Machine-learning estimates, not calculations

Compound & Space group & System & Method & Neutral complex dissociation energy [eV] \\
\hline
monoclinic HfO2 & P21/c & nearest-neighbor pair of a Nb atom occupying a Hf site and I substituting for O & estimated HSE06 & 1.73 \\